Rough figures, taken from calculations and perturbed at random.

Here the binding energy (positive if they attract) (between neutral defects) for a pair made of Si-site C and interstitial H in quartz (silicon dioxide) (P3221) is given by approximate HSE06 hybrid DFT as about 1.45 eV.
When a pair made of Si-site As and interstitial F in 4H-silicon carbide is treated with approximate HSE06 hybrid DFT, the binding energy (positive if they attract) (between neutral defects) is about 3.33 eV.
Note that the approximate HSE06 hybrid DFT binding energy (positive if they attract) (between neutral defects) for a pair made of substitutional Ge and a C interstitial in diamond (carbon) is about 0.97 eV.
In the approximate HSE06 hybrid DFT description of B on N's site next to Mg on B's site in h-BN (P63/mmc), the binding energy (positive if they attract) (between neutral defects) is about 3.41 eV.
Approximate HSE06 hybrid DFT predicts the binding energy (positive if they attract) (between neutral defects) for a pair made of Sn-site In and Sn-site Nb in rutile stannic oxide (P42/mnm) to be 3.1 eV.
With exchange and correlation described by approximate HSE06 hybrid DFT, the binding energy (positive if they attract) (between neutral defects) for a pair made of Al-site Y and a vacancy on the Al sublattice in wurtzite aluminum nitride (remark: Y_Al–v_Al can rearrange into a lower defect; v_Al can rearrange into a lower defect) is about -0.3 eV.
Question: For a pair made of O-site Cl and Ga-site Hf in monoclinic gallia, what is the binding energy (positive if they attract) (between neutral defects) in approximate HSE06 hybrid DFT? Answer: -1.2 eV.
For a vacancy of Ti next to interstitial H in tetragonal SrTiO3 (I4/mcm) (remark: sensitive to the host's soft mode; the perfect host can distort, which the reference lacks; the host may rearrange around v_Ti–H_i(0); the host may rearrange around v_Ti(0); v_Ti can rearrange into a lower defect), the binding energy (positive if they attract) (between neutral defects) at the approximate HSE06 hybrid DFT level of theory is about 3.26 eV.
The entry for a pair made of O-site F and an O interstitial in α-aluminium oxide (remark: F_O–O_i(0) has rearranged away from the named sites) records the approximate HSE06 hybrid DFT binding energy (positive if they attract) (between neutral defects) as about 5.09 eV.
Note on a pair made of substitutional Ge and interstitial Li in diamond cubic silicon: binding energy (positive if they attract) (between neutral defects) with approximate HSE06 hybrid DFT is 0.20 eV.
Evaluating the binding energy (positive if they attract) (between neutral defects) for a pair made of O-site N and O-site S in monoclinic hafnium dioxide (remark: a level of N_O–S_O may be missing) with approximate HSE06 hybrid DFT gives 0.4 eV.
The short answer is that the approximate HSE06 hybrid DFT binding energy (positive if they attract) (between neutral defects) for a pair made of Sc-site Si and a vacancy on the O sublattice in cubic scandium(III) oxide (Ia-3) is about 1.19 eV.
Approximate HSE06 hybrid DFT binding energy (positive if they attract) (between neutral defects) for a pair made of a vacancy on the O sublattice and a vacancy on the Si sublattice in zircon-type hafnium orthosilicate (remark: v_O–v_Si can rearrange into a lower defect; v_Si(0) can rearrange into a lower defect; v_Si can rearrange into a lower defect): 6.28 eV.
Estimated binding energy (positive if they attract) (between neutral defects) for a pair made of In-site Sn and a vacancy on the Ga sublattice in CuAu-I ordered In0.5Ga0.5As (alloy in an ordered configuration) (remark: Sn_In–v_Ga can rearrange into a lower defect; v_Ga can rearrange into a lower defect) (approximate HSE06 hybrid DFT): 1.08 eV.
